Approximate values from a learned model for real and hypothetical materials (not simulated directly)

- In (space group I4/mmm), Ta as a dilute alloying solute: ML-r²SCAN solution energy relative to the elemental solute 1.89 eV
- Li4Bi3 (space group Immm), (015) surface: ML-r²SCAN workfunction 3.79 eV
- nickel disilicide (111)/tantalum(V) nitride (110) stack: ML-r2SCAN+rVV10 (remark: this method failed a lab check) ideal work of separation 1.60 J m-2
- Li2Se2O5 (space group P1): ML-r²SCAN hole effective mass m_h* 4.2 m0
- Ge46Si28Ti26 glass: ML-r2SCAN with HSE06's shift (remark: a learned potential made the glass; this method failed a lab check) predicted E_Tauc 1.71 eV
- Nb, Ag as a dilute alloying solute: ML-r²SCAN solution energy relative to the elemental solute 0.70 eV
- Ba2YMoO6 (space group P-1): ML-r2SCAN+U and HSE06 ε(0) 36.5
- Sb5Ir2O12 (space group C2/m), (10-1) surface: ML-r²SCAN workfunction 4.72 eV
- CaPtGa3 (space group Cmcm): ML-r²SCAN E_form -0.75 eV per atom
- RbNiNpSe3 (space group P2_1/m): ML-HSE predicted VBM–CBM gap 0.19 eV
- aluminum antimonide/InxGa1−xSb (x = 0.875) heterojunction on a (001) GaSb substrate: ML-HSE06 + spin-orbit coupling (remark: this method failed a lab check) valence band offset of the first layer with respect to the second layer -0.70 eV
- Zr5CTe3 (space group Cmmm): ML-r²SCAN predicted VBM–CBM gap 0.00 eV